According to ML-HSE06, the point defect V_O in Na4SnO3 [Cc, No. 9] (remark: further charges may be stable) has a (0/-) thermodynamic transition level above the valence band edge of 2.80 eV.
According to an ML model of the study of adsorption in HSE06 (starting from r2SCAN's structures), the (001) facet of HfTi2Al [Cmcm, No. 63] has an OH adsorption energy (HSE06) of -2.60 eV.
At the ML-HSE06 level, the (10-2) facet of BaLu2Si3O10 [P2_1/m, No. 11] (from the bulk band edges) shows a VBM depth below vacuum of 7.45 eV.
At the ML-r2SCAN+rVV10 level, Ca3BN3 (110) covered by Ga2AsP (001) [zincblende (100)] (remark: this method failed a lab check) shows an ideal work of separation (W_sep) of 1.26 J/m2.
At the ML-r2SCAN+U level, AgNi2GaF8 [Cmmm] (at 300 K) shows an isotopically pure lattice thermal conductivity of 3.7 W/mK.
At the ML-r2SCAN with hybrid band edges level, Zr0.8Si0.2O1.22N0.52 in contact with SiGe (remark: a learned potential made the glass; this method failed a lab check) shows an electron barrier height of 1.17 eV.
According to ML-r2SCAN+rVV10 with HSE06 band edges, the point defect F_Se in Cd4SeS3 [Pmn2_1, No. 31] (under the most favorable growth conditions for the defect) (remark: further charges may be stable) has an E_form (E_F at midgap) of 0.58 eV.
According to ML-r2SCAN+rVV10 with HSE06 band edges, ML MoSSe (Se side down) in contact with Ti2CCl2 (remark: this method failed a lab check) has a φ_Bn of 1.10 eV.
According to ML-r2SCAN with HSE06 band edges, the point defect V_As in CaTaCu2As3 [C2, No. 5] (under the most favorable growth conditions for the defect) (remark: further charges may be stable) has an E_form (E_F at midgap) of 2.66 eV.
According to ML-r²SCAN, Sr2LuTaO6 [P3c1] (remark: without LO-TO splitting) has a highest optical phonon frequency at Γ of 836 cm^-1.
At the ML model of the study of a defect (r2SCAN, against HSE06's band edges) level, the point defect F_N in AuGaN2 [Pna2_1, No. 33] (remark: further charges may be stable) shows a mid-gap defect formation energy in the most favourable chemical-potential limit of 1.70 eV.
According to ML-r²SCAN, Ca2Zn2Ag3HgPd [Cmc2_1, No. 36] has a ΔE_f of -0.34 eV/atom.
According to ML-HSE06+SOC, Zn0.8125Mg0.1875S0.1875Te0.8125/MgS0.4375Te0.5625 on GaP0.5Sb0.5(001) (remark: this method failed a lab check) has a ΔE_v (Zn0.8125Mg0.1875S0.1875Te0.8125 relative to MgS0.4375Te0.5625) of 0.59 eV.
At the ML-HSE06 level, glassy GeTeS (atomic ratio Ge:Te:S = 47:14:39) (remark: a learned potential made the glass) shows a predicted energy gap excluding band tails of 1.83 eV.
At the ML-r²SCAN level, Zn3SiO5 [P-1, No. 2] shows a predicted E_gap of 2.60 eV.
At the ML-r²SCAN level, LiSiAs [Imm2] shows an ε_∞ (r2SCAN) of 10.6.